Predictions of a model fitted to DFT for known or invented materials (not first-principles results)

According to ML-r²SCAN+rVV10 with HSE06 band edges, 1L-PtTe₂ in contact with Pb (100) (remark: this method failed a lab check) has an electron injection barrier of 0.66 eV.
According to ML-r²SCAN+rVV10 with HSE06 band edges, 1L-GeS in contact with Al (100) (remark: this method failed a lab check) has an electron injection barrier of 0.91 eV.
At the ML-r²SCAN+rVV10 with HSE06 band edges level, 1L-ZrS₃ in contact with Mo (110) (remark: this method failed a lab check) shows an electron injection barrier of -0.04 eV.
At the ML-r²SCAN+rVV10 with HSE06 band edges level, 1L-WSi₂N₄ in contact with TaN (100) (remark: this method failed a lab check) shows an electron injection barrier of 0.09 eV.